Wherever a method is named below, the value is a machine-learned estimate of what it would give, not a calculation or measurement. Some random noise has been added.

Based on surrogate HSE06, the binding energy of the added interstitial for Ge (Fd-3m) containing W at an interstitial site attached to a vacancy whose nearest neighbours include three Al (remark: all defects neutral) is estimated at 3.4 eV.
The value we adopt for the surrogate r2SCAN relaxed work of adhesion of the W(110)/AlF3(01-12) (rhombohedral trifluoride structure) stack with O at 0.20 monolayer coverage between the layers (remark: not checked against measurements) is 0.39 J/m².
The surrogate HSE06 number for the pair binding energy (energy of the isolated neutral defects minus that of the neutral pair) of one vanadium atom in an interstitial position in the first coordination shell of a single Au atom replacing B in bulk hexagonal BN is 6.3 eV.
Within surrogate r2SCAN, the dopant segregation energy for B occupying one Si site at the interface between CoSi and Si(111) (remark: an idealized interface) comes to -0.5 eV.
The surrogate r2SCAN+rVV10 prediction for the relaxed work of separation of a layer of Mo(110) on a substrate of La2O3(0001) (A-type sesquioxide structure) with F at a dose of 1.4e15 cm^-2 sandwiched between them (remark: this method failed a lab check: a work of adhesion's change between two substrates) is 1.8 J/m2.
Q: What is the surrogate HSE06 neutral complex binding energy for a defect pair in bixbyite Sc2O3 with Se occupying one O site next to N on the O sublattice? A: 0.1 eV.
With the surrogate HSE06 functional, the binding energy for N substituting for Ge as a nearest neighbour of an extra Fe atom between lattice sites in germanium (remark: all defects neutral) works out to 2.9 eV.
